# Output of a DFT surrogate for materials that may not exist (not first-principles results)

With ML-r2SCAN0, we obtain for SrMg3SnN4 [Cm] an estimated bandgap energy of 3.07 eV.
With ML-r2SCAN, we obtain for triclinic KTiCd5 [No. 2] an estimated bandgap energy of 0.00 eV.
Calculations on Y4Co19Ir [Cmmm] with ML-r2SCAN yield an estimated bandgap energy of 0.00 eV.
With ML-r2SCANh, we obtain for SrCrF5 [P212121] an estimated bandgap energy of 4.80 eV.